Values estimated by a neural network for known or invented materials (not calculations):

compound & functional & remark & result \\
\hline
Ba0.6Ti0.4O1.4 gate dielectric on GaN & ML-r2SCAN with hybrid band edges & a learned potential made the glass; this method failed a lab check & conduction band offset E_c(Ba0.6Ti0.4O1.4) − E_c(GaN) 1.8 eV \\
Lu2Zr2O7 gate dielectric on GaN & ML-r2SCAN with hybrid band edges & a learned potential made the glass; this method failed a lab check & conduction band offset E_c(Lu2Zr2O7) − E_c(GaN) 1.5 eV \\
Zr0.8Dy0.2O1.9 gate dielectric on 1L-MoTe2 & ML-r2SCAN with hybrid band edges & a learned potential made the glass; this method failed a lab check; 4f levels left out & conduction band offset E_c(Zr0.8Dy0.2O1.9) − E_c(MoTe2) 1.7 eV \\
In0.8Y0.2O1.5 gate dielectric on InP & ML-r2SCAN with hybrid band edges & a learned potential made the glass; this method failed a lab check & conduction band offset E_c(In0.8Y0.2O1.5) − E_c(InP) -0.3 eV \\
P0.6Lu0.4O2.1 gate dielectric on 4H-SiC & ML-r2SCAN with hybrid band edges & a learned potential made the glass; this method failed a lab check & conduction band offset E_c(P0.6Lu0.4O2.1) − E_c(4H-SiC) 3.2 eV \\
P0.7Zr0.3O2.35 gate dielectric on 4H-SiC & ML-r2SCAN with hybrid band edges & a learned potential made the glass; this method failed a lab check & conduction band offset E_c(P0.7Zr0.3O2.35) − E_c(4H-SiC) 3.1 eV \\
HfxSi1−xO2 (x = 0.8) gate dielectric on 3C-SiC & ML-r2SCAN with hybrid band edges & a learned potential made the glass; this method failed a lab check & conduction band offset E_c(Hf0.8Si0.2O2) − E_c(3C-SiC) 2.6 eV \\
Hf0.7Be0.3O1.7 gate dielectric on GaN & ML-r2SCAN with hybrid band edges & a learned potential made the glass; this method failed a lab check & conduction band offset E_c(Hf0.7Be0.3O1.7) − E_c(GaN) 2.1 eV \\
amorphous Ca0.7Si0.3O1.11N0.12 on monolayer WSe2 & ML-r2SCAN with hybrid band edges & a learned potential made the glass; this method failed a lab check & conduction band offset E_c(Ca0.7Si0.3O1.11N0.12) − E_c(WSe2) 2.6 eV \\
Zr0.8Ti0.2O1.71N0.19 gate dielectric on GaN & ML-r2SCAN with hybrid band edges & a learned potential made the glass; this method failed a lab check & conduction band offset E_c(Zr0.8Ti0.2O1.71N0.19) − E_c(GaN) 0.8 eV \\
amorphous Hf2Ho2O7 on GaN & ML-r2SCAN with hybrid band edges & a learned potential made the glass; this method failed a lab check; 4f levels left out & conduction band offset E_c(Hf2Ho2O7) − E_c(GaN) 1.7 eV \\
Si0.9Sr0.1O1.9 gate dielectric on 4H-SiC & ML-r2SCAN with hybrid band edges & a learned potential made the glass; this method failed a lab check & conduction band offset E_c(Si0.9Sr0.1O1.9) − E_c(4H-SiC) 2.7 eV \\
amorphous Sc0.8Sm0.2O0.91N0.39 on GaN & ML-r2SCAN with hybrid band edges & a learned potential made the glass; this method failed a lab check; 4f levels left out & conduction band offset E_c(Sc0.8Sm0.2O0.91N0.39) − E_c(GaN) 1.0 eV \\
Sc0.6B0.4O1.9 gate dielectric on GaN & ML-r2SCAN with hybrid band edges & a learned potential made the glass; this method failed a lab check & conduction band offset E_c(Sc0.6B0.4O1.9) − E_c(GaN) 2.7 eV \\
amorphous Y0.8Tm0.2O1.5 on GaN & ML-r2SCAN with hybrid band edges & a learned potential made the glass; this method failed a lab check; 4f levels left out & conduction band offset E_c(Y0.8Tm0.2O1.5) − E_c(GaN) 1.3 eV \\
Al0.9Sc0.1O0.91P0.39 gate dielectric on 4H-SiC & ML-r2SCAN with hybrid band edges & a learned potential made the glass; this method failed a lab check & conduction band offset E_c(Al0.9Sc0.1O0.91P0.39) − E_c(4H-SiC) 0.8 eV \\